## Ag5Ba2NdS6 (P-43m)
ML-DFT (r2SCAN) results
mean longitudinal polar phonon: 26.3 meV

## BrGaO3 (P2_1/c)
ML-DFT (r2SCAN) results
mean longitudinal polar phonon: 50.1 meV

## NaS2Sc (R-3m)
ML-r2SCAN+rVV10 and r2SCAN results
mean longitudinal polar phonon: 44.6 meV

## GeMgNa2O4 (I-4)
ML-DFT (r2SCAN) results
mean longitudinal polar phonon: 60.9 meV

## BTe (P-6m2)
ML-r2SCAN+rVV10 and r2SCAN results
mean longitudinal polar phonon: 56.6 meV

## NaLi2Al2(BO3)3 (P2/c)
ML-DFT (r2SCAN) results
mean longitudinal polar phonon: 72.7 meV

## ScF3 (scandium fluoride) (P6/mmm)
ML-DFT (r2SCAN) results
mean longitudinal polar phonon: 65.6 meV

## ordered Ga0.5Al0.5PO4 (C2)
ML-DFT (r2SCAN) results
mean longitudinal polar phonon: 78.8 meV

## AsLi2NaS4 (I-42m)
ML-DFT (r2SCAN) results
mean longitudinal polar phonon: 34.7 meV

## BaP2Zn2 (P-3m1)
ML-r2SCAN+rVV10 and r2SCAN results
mean longitudinal polar phonon: 33.9 meV

## Be3MgTe4 (Amm2)
ML-r2SCAN+rVV10 and r2SCAN results
mean longitudinal polar phonon: 48.6 meV

## GeRbS7Sm3 (P6_3)
ML-DFT (r2SCAN) results
mean longitudinal polar phonon: 31.5 meV

## MnNa3S3Te (R3m)
ML-DFT (r2SCAN) results
mean longitudinal polar phonon: 23.6 meV

## BaMo2O12P2 (P2_1/c)
ML-DFT (r2SCAN) results
mean longitudinal polar phonon: 54.1 meV

## Ag2HgSiTe4 (Pmn2_1)
ML-DFT (r2SCAN) results
mean longitudinal polar phonon: 12.6 meV

## BBa3Bi2F3O9Zn3 (Pmc2_1)
ML-DFT (r2SCAN) results
mean longitudinal polar phonon: 43.3 meV